Predictions of a model fitted to DFT for real and hypothetical materials (not calculations):

We ran ML-r2SCAN+rVV10 on Sr2IrB in R3m and found that its interband contribution to ε_2 at 1.5 eV is 7.8.

When Co3MgPdPtCu4 in R-3m is calculated with ML-r²SCAN, the absolute value of the spin polarization at E_F is 19.1 %.

When HfAl2VO2 in R3 is calculated with ML-r²SCAN, the reflectance R(λ_dip) is 41.7 %.

We ran ML-r2SCAN+U on Sr6BiIn(BO3)6 in R-3 and found that its gravimetric heat capacity at constant volume (298 K) is 0.458 J/(g K).

When InGaP2S8 in Imm2 is calculated with ML-r2SCAN+rVV10 shifted to the HSE06 gap, the η_max of an ideal 0.5 μm thick solar cell (direct transitions only) is 1.5 %.

When V6AlGe in Pm-3 is calculated with ML-r²SCAN, the magnetic moment per atom is 0.179 Bohr magnetons per atom.

When Mg3ZnS8Cl8O24 in P-3 is calculated with ML-r²SCAN, the r²SCAN bandgap excluding SOC is 5.13 eV.

We ran ML-r²SCAN on Sr2CaScPd3Pb in P4mm and found that its interband contribution to ε_2 at 1 eV is 26.7.

We ran ML-r²SCAN on Hf4V3Cr5 in Amm2 and found that its D_calc is 9.8 g/cm3.

We ran ML-r²SCAN on Ti4SAsN2 in P-6m2 and found that its interband contribution to ε_2 at 0.75 eV is 43.4.

We ran ML-DD-RSH-CAM on Al on Sn's site in BaSnO3 in R3c (remark: further charges may be stable) and found that its (0/+1) level's depth below the conduction band minimum is 2.66 eV.

We ran ML-r²SCAN on LaRu2 in I41/amd and found that its reflectivity for light of wavelength 650 nm is 63.7 %.